| compound | method | remark | V_t shift [V] |
|---|---|---|---|
| amorphous SiO2/HfO2 gate stack with 75% La–25% W oxide dipole layer | ML-DFT (r2SCAN) | a learned potential made the glass; this method failed a lab check; the HfO2 is largely crystalline | -0.503 |
| amorphous SiO2/HfO2 with an oxide layer of 75% Sc and 25% Lu | ML-DFT (r2SCAN) | a learned potential made the glass; this method failed a lab check; the HfO2 is largely crystalline | -0.145 |